Crystal & Theory & Remark & Hole barrier from the first layer into the second [eV] \\
\hline
In0.1875Ga0.8125As0.75Sb0.25/Al0.1875Ga0.8125P0.5625Sb0.4375 on InAs0.375P0.625(001) & ML-HSE06 + SOC & this method failed a lab check & 0.05 \\
junction between Hg$_{0.25}$Cd$_{0.5625}$Mg$_{0.1875}$Te and CdTe$_{0.625}$Se$_{0.375}$, strained to CdTe (001) & ML-HSE06 + SOC & this method failed a lab check & 0.11 \\
junction between In$_{0.6875}$Ga$_{0.3125}$As$_{0.875}$Sb$_{0.125}$ and GaSb, strained to GaSb (110) & ML-HSE06 + SOC & this method failed a lab check & -0.41 \\
junction between In$_{0.375}$Al$_{0.625}$As$_{0.375}$Sb$_{0.625}$ and Ga$_{0.875}$In$_{0.125}$Sb, strained to GaSb (001) & ML-HSE06 + SOC & this method failed a lab check & -0.49 \\
junction between In$_{0.75}$Ga$_{0.25}$As$_{0.5625}$P$_{0.4375}$ and Ga$_{0.4375}$Al$_{0.5625}$As, strained to In$_{0.375}$Al$_{0.625}$As (001) & ML-HSE06 + SOC & this method failed a lab check & 0.07 \\
junction between InSb$_{0.25}$As$_{0.75}$ and GaAs, strained to In$_{0.5}$Al$_{0.5}$As (001) & ML-HSE06 + SOC & this method failed a lab check & 0.35 \\
junction between Ga$_{0.75}$Al$_{0.25}$As and GaP$_{0.1875}$As$_{0.8125}$, strained to InP (001) & ML-HSE06 + SOC & this method failed a lab check & -0.11 \\
In0.9375Ga0.0625As0.0625P0.9375/In0.75Al0.25As on InP(001) & ML-HSE06 + SOC & this method failed a lab check & -0.34 \\